Approximate values from a learned model.

ML-HSE06 + SOC gives ZnO/In0.3125Al0.6875N on ZnO(10−10) (remark: this method failed a lab check) a conduction band offset Ec(second layer) − Ec(first layer) of 0.2 eV.